1. glassy BaO-Ga<sub>2</sub>O<sub>3</sub> (molar ratio 88.9:11.1): ML-r²SCAN+rVV10 (remark: a learned potential made the glass) elastic modulus 42.6 GPa
2. glassy SiO<sub>2</sub>–K<sub>2</sub>O–Nb<sub>2</sub>O<sub>5</sub> (65.8 mol% SiO<sub>2</sub>, 28.2 mol% K<sub>2</sub>O, 6 mol% Nb<sub>2</sub>O<sub>5</sub>): ML-r²SCAN with HSE06's shift (remark: a learned potential made the glass; this method failed a lab check) predicted Tauc-plot optical bandgap 4.88 eV
3. K6CeTh2Co3O12 (space group P-1), (114) surface: ML-RPBE E<sub>ads</sub>(H) from RPBE -0.36 eV
4. glassy Se<sub>60</sub>Ge<sub>29</sub>S<sub>11</sub>: an ML model of a learned potential mass per unit volume 3.66 g/cm3
5. Sr3Zn3In5CoAg4 (space group Imm2): ML-r²SCAN modulus of elasticity in shear 19.7 GPa
6. amorphous Ni80Hf13Al7 oxide: ML-r²SCAN+rVV10 (remark: a learned potential made the glass) formation energy E<sub>f</sub> -2.05 eV/atom
7. cubic elemental iron (Fe) (space group Pm-3n, cubic), isolated Mg impurity: ML-r²SCAN E<sub>sol</sub> relative to the pure solute element 1.03 eV
8. rhombohedral Sc<sub>2</sub>GeN (0001) surface (space group R-3m, rhombohedral): ML-GGA-PBEsol surface energy per unit area 2.01 J/m^2
9. glassy Si<sub>0.73</sub>Ta<sub>0.14</sub>Al<sub>0.13</sub>O<sub>1.18</sub>N<sub>0.55</sub>: ML-r²SCAN (remark: a learned potential made the glass) predicted bandgap with tail states 2.59 eV
10. tetragonal Y<sub>3</sub>FeCo<sub>2</sub>Sn<sub>3</sub>Ir<sub>8</sub> (100) surface (space group P4/mmm, tetragonal): ML-r²SCAN WF 4.16 eV
11. HfN(100)/1L-WSi<sub>2</sub>N<sub>4</sub> contact: ML-r²SCAN+rVV10 unrelaxed interfacial cleavage energy 0.70 J/m^2
12. ZrGa<sub>2</sub> in contact with CdSe(10-10): ML-r²SCAN specific interface energy γ<sub>i</sub> 0.35 J/m^2
13. MnSb4 (space group C2/m): ML-r²SCAN+rVV10 E<sub>f</sub> 0.01 eV/atom
14. film of hexagonal Co(0001) on rhombohedral Sb<sub>2</sub>Te<sub>3</sub>(0001): ML-r²SCAN+rVV10 (remark: this method failed a lab check) work of separation 1.31 J/m^2
15. orthorhombic TiNbN<sub>4</sub> (010) surface (space group Cmcm, orthorhombic): ML-r²SCAN WF 4.87 eV
16. KTa<sub>0.75</sub>Nb<sub>0.25</sub>O<sub>3</sub>/CaZrO<sub>3</sub> heterojunction on a (001) Ba<sub>0.5</sub>Pb<sub>0.5</sub>TiO<sub>3</sub> substrate: an ML model of a dielectric-dependent hybrid with spin–orbit coupling (remark: this method failed a lab check) hole barrier from the first layer into the second layer 0.27 eV